Estimated by a model fitted to DFT

{"formula": "wurtzite GaN", "case": "nearest-neighbor pair of N substituting for Ga and Al on the Ga site", "xc": "ML-HSE06", "association energy for Al_Ga(0) + N_Ga(+2) → Al_Ga–N_Ga(+2) [eV]": 0.07}
{"formula": "alpha-quartz SiO2", "sg": "P3221", "case": "P on the Si site next to Sr on the Si site", "xc": "ML-estimated HSE06", "charge-conserving binding energy for P_Si(+1) + Sr_Si(0) → P_Si–Sr_Si(+1) [eV]": 1.19}
{"formula": "silicon", "case": "1NN complex of an interstitial Ni atom with Mn at an interstitial site", "xc": "estimated HSE06", "defect-pair binding energy for Mn_i(0) + Ni_i(0) → Mn_i–Ni_i(0) [eV]": 0.34}
{"formula": "tetragonal SrTiO3", "case": "Ga occupying one O site in the first coordination shell of the Ca_Sr substitutional defect", "xc": "surrogate HSE06", "pair binding energy (Ca_Sr(0) + Ga_O(-1) → Ca_Sr–Ga_O(-1)) [eV]": 0.1}
{"formula": "4H-SiC", "sg": "P63mc", "case": "interstitial H next to interstitial vanadium (V, which isn't a vacancy)", "xc": "ML-predicted HSE", "E_b for E_F = E_v + E_g/2 (positive if bound) [eV]": 1.81}
{"formula": "anatase TiO2", "sg": "I41/amd", "case": "complex of indium substituting for titanium and a manganese atom at an interstitial site", "xc": "ML-estimated HSE06", "binding energy, neutral complex from neutral partners [eV]": 2.71}
{"formula": "disilicon dinitride oxide", "sg": "Cmc21", "case": "vanadium interstitial complexed with an oxygen vacancy", "xc": "surrogate HSE06", "E_bind (Fermi energy at mid-gap, > 0 is attractive) [eV]": 1.59}
{"formula": "zinc-blende GaSb", "case": "single Mo atom replacing Ga paired with the H interstitial at nearest-neighbour distance", "xc": "surrogate HSE06", "binding energy (positive if they attract) (between neutral defects) [eV]": 0.9}
{"formula": "monoclinic ZrO2", "case": "Ta atom occupying a Zr site beside an Al_Zr substitution", "xc": "ML-HSE06", "binding energy when E_F lies at mid-gap [eV]": 0.34}
{"formula": "zinc-blende ZnSe", "case": "Se monovacancy paired with Sn substituting for Zn at nearest-neighbour distance", "xc": "ML-HSE06", "pair binding energy at total charge 0 [eV]": 1.55}
{"formula": "CaF2", "sg": "Fm-3m", "case": "P on F's site next to interstitial Na", "xc": "ML-estimated HSE06", "fixed-charge binding energy for P_F(0) + Na_i(+1) → P_F–Na_i(+1) [eV]": 0.48}
{"formula": "monoclinic HfO2", "sg": "P21/c", "case": "Be_Hf-Mn_i pair", "xc": "ML-HSE06", "binding energy, neutral complex from neutral partners [eV]": 6.13}
{"formula": "2H-WS2", "case": "Be_W-Mo_W pair", "xc": "ML-HSE06", "complex binding energy with E_F at the valence band's top [eV]": 0.03}
{"formula": "zinc-blende InP", "case": "complex of substitutional arsenic on the indium sublattice and the phosphorus vacancy", "xc": "ML-estimated HSE06", "binding energy for all-neutral constituents [eV]": 1.36}
{"formula": "β-Ga2O3", "sg": "C2/m", "case": "nearest-neighbor pair of an In atom occupying a Ga site and a Ga atom occupying an O site", "xc": "surrogate HSE06", "complex binding energy with E_F at the host's own trapped hole's level [eV]": 0.21}
{"formula": "θ-Al2O3", "case": "Br_O-Re_Al complex", "xc": "surrogate HSE06", "binding energy (attraction positive) for Br_O(+1) + Re_Al(+2) → Br_O–Re_Al(+3) [eV]": -1.11}